Throughout this document, values are a machine-learned model's estimates of what the named functional would produce, not calculations or measurements. Some random noise has been added.

[ML-HSE06] The neutral complex binding energy for S substituting for O with substitutional P on the Zr site as its nearest neighbour in ZrO2 is 0.8 eV.
For an extra Sc atom between lattice sites adjacent to Y at a site normally held by Hf in monoclinic HfO2, the neutral-pair binding energy expected from ML-HSE06 is 5.8 eV.
For the work of separation of the CuPd(110)/HfO2(101) (tetragonal zirconia structure) interface after the addition of 8.9e14 S atoms per square centimetre (remark: not checked against measurements), ML-r2SCAN yields about 0.1 J/m2.
Within ML-r2SCAN+rVV10, the relaxed work of separation for Al3Sc(111) on AlF3(01-12) (rhombohedral trifluoride structure) with Cl at an areal density of 9.7 nm^-2 where the two meet (remark: this method failed a lab check: a work of adhesion's change between two substrates) comes to 0.4 J/m2.
[ML-r2SCAN] The work of separation (relaxed, with the impurity staying on whichever surface gives the lower energy) for Nb(110) on LiF(110) (rock salt structure) with 9.0e14 Ti atoms per square centimetre where the two meet (remark: not checked against measurements) is 1.5 J/m².
If ML-r2SCAN is used for CoAl (CsCl type) on Si(001) with one Sc atom in an interstitial position at the interface (remark: an idealized interface), the resulting interfacial dopant segregation energy is -2.50 eV.
Turning to one B atom in place of a host Ge atom in the first coordination shell of substitutional Zn on the Ge site in Ge (remark: all defects neutral), the ML-HSE06 pair binding energy amounts to 0.2 eV.
Turning to the Mo_i defect and the O monovacancy side by side in bixbyite Y2O3, the ML-HSE06 pairing energy (isolated neutral defects minus neutral pair, positive if bound) amounts to 1.4 eV.
The ML-HSE06 data give the pair binding strength (energy by which the neutral pair lies below its separate neutral constituents) for the Sb_Si substitutional defect and O on the Si sublattice side by side in SiGe, ordered as zinc blende (the real alloy is random) as 0.5 eV.
The binding energy (neutral pair relative to its separate neutral parts, positive if bound) that ML-HSE06 assigns to one Sc atom in an interstitial position in the first coordination shell of Te at a site normally held by O in monoclinic ZrO2 is about 0.1 eV.
The ML-HSE06 data give the binding energy (cost of moving the two defects far apart, all species neutral) for a single Zr atom replacing Ge in the first coordination shell of an extra O atom between lattice sites in germanium as 1.93 eV.
With the ML-HSE06 functional, the pair dissociation energy (energy needed to split the neutral pair into isolated neutral defects) for a defect pair in SiGe, ordered as zinc blende (the real alloy is random) with one Li atom in place of a host Si atom next to S at an interstitial site works out to 2.5 eV.
ML-HSE06 puts the pair binding strength (energy by which the neutral pair lies below its separate neutral constituents) for substitutional Y on the Ti site paired with interstitial Nb at nearest-neighbour distance in tetragonal SrTiO3 at 3.7 eV.
